At the ML-DFT-r2SCAN level, a neutral Ga-site vacancy in Ga₂InAg₂ in P6₃/mmc, no. 194 (Ga-rich) shows a formation energy of 0.70 eV.